Within ML-r2SCAN+rVV10 with HSE06 band edges, BP(110) with an In(101) overlayer, fit 2 (remark: this method failed a lab check) is found to have an electron barrier of 1.4 eV.